ML-r2SCAN predicts that Sr8CaMgO10 (I4/m) has a directionally averaged lattice thermal conductivity κl at 300 K for a monoisotopic composition (Peierls–Boltzmann equation, r2SCAN) of 4 W m⁻¹ K⁻¹.

ML-r2SCAN gives ZnSnSeO6 (P4_2nm, tetragonal) (temperature: 300) a directionally averaged lattice thermal conductivity κl at 300 K for a monoisotopic composition (Peierls–Boltzmann equation, r2SCAN) of 12 W m⁻¹ K⁻¹.

ML-r2SCAN+rVV10 gives Mg2HgSeS2 (Cmc2_1, orthorhombic) a directionally averaged lattice thermal conductivity κl at 300 K for a monoisotopic composition (Peierls–Boltzmann equation, r2SCAN) of 1.7 W m⁻¹ K⁻¹.

ML-r2SCAN+D4 predicts that Li2Mo3S4 (P-1, triclinic) has a directionally averaged lattice thermal conductivity κl at 300 K for a monoisotopic composition (Peierls–Boltzmann equation, r2SCAN) of 3.1 W m⁻¹ K⁻¹.

ML-r2SCAN gives KV3O8 (P2_1/m, monoclinic) (T = 300 K) a κL (isotopically pure) of 1.8 W m⁻¹ K⁻¹.

ML-r2SCAN+rVV10 predicts that BaPu2Se5 (P2_1/c, monoclinic) has a directionally averaged lattice thermal conductivity κl at 300 K for a monoisotopic composition (Peierls–Boltzmann equation, r2SCAN) of 1.1 W m⁻¹ K⁻¹.

ML-r2SCAN+rVV10 predicts that HfTeS (P3m1, trigonal) has a directionally averaged lattice thermal conductivity κl at 300 K for a monoisotopic composition (Peierls–Boltzmann equation, r2SCAN) of 9 W m⁻¹ K⁻¹.

ML-r2SCAN predicts that Ca5Ag2O8 (I4/mmm, tetragonal) (T = 300 K) has a κL (isotopically pure) of 6 W m⁻¹ K⁻¹.

ML-r2SCAN+rVV10 gives Sc3AlTe6 (R3, rhombohedral) a directionally averaged lattice thermal conductivity κl at 300 K for a monoisotopic composition (Peierls–Boltzmann equation, r2SCAN) of 1.8 W m⁻¹ K⁻¹.

ML-r2SCAN predicts that SrGa2O4 (Pnma) (at 300 K) has a κL (isotopically pure) of 7 W m⁻¹ K⁻¹.

ML-r2SCAN gives SrBeZn2Si4As8 (C2/c, monoclinic) (T = 300 K) a κL (isotopically pure) of 2.9 W m⁻¹ K⁻¹.

ML-r2SCAN predicts that Ba3LaBi3 (R3c, rhombohedral) (temperature: 300) has a directionally averaged lattice thermal conductivity κl at 300 K for a monoisotopic composition (Peierls–Boltzmann equation, r2SCAN) of 0.9 W m⁻¹ K⁻¹.

ML-r2SCAN+U+rVV10 predicts that MnCl2F2 (P2_1/c, monoclinic) (T = 300 K) has a κL (isotopically pure) of 2.0 W m⁻¹ K⁻¹.

ML-r2SCAN+U predicts that FeYO4 (P2_1/c, monoclinic) (T = 300 K) has a κL (isotopically pure) of 4 W m⁻¹ K⁻¹.

ML-r2SCAN+U predicts that Na12U2TeC9O33 (Cc) (at 300 K) has a κL (isotopically pure) of 0.7 W m⁻¹ K⁻¹.

ML-r2SCAN gives Li3MoN3 (Cc, monoclinic) a directionally averaged lattice thermal conductivity κl at 300 K for a monoisotopic composition (Peierls–Boltzmann equation, r2SCAN) of 9 W m⁻¹ K⁻¹.